# A fitted model's guesses for possibly hypothetical materials

β-(AlxGa1−x)2O3 (x = 0.125)/β-Ga2O3, pseudomorphic on β-Al1.5In0.5O3(−201) by an ML model of a dielectric-dependent hybrid + spin-orbit coupling (remark: this method failed a lab check) => ΔEc (β-Ga2O3 relative to β-Al0.25Ga1.75O3) -0.2 eV
TaRu/O-terminated diamond(001) interface by ML-r2SCAN with HSE06 band edges (remark: this method failed a lab check) => n-type barrier height 3.1 eV
NiAl(110)/Mg2Sn(111) by ML-r2SCAN+rVV10 (remark: this method failed a lab check) => separation work 1.3 J/m²
a-B-Sr-Al-Si-O (cation ratio B:Sr:Al:Si = 49:35:12:4) by ML-r2SCAN+rVV10 (remark: a learned potential made the glass) => Young modulus 54 GPa
Sr6Br7I5 in Amm2 by ML-DFT-HSE06 => estimated bandgap energy 5.0 eV
Sc4Cu2IrRh in R-3m, (01-12) surface by ML-DFT-r2SCAN => electron work function 3.3 eV
TiGe2/GaN(10-10) interface by ML-r2SCAN with HSE06 band edges (remark: this method failed a lab check) => n-type barrier height 0.5 eV
CuPt2O3 in P2/m by ML-DFT-HSE06 => estimated bandgap energy 1.1 eV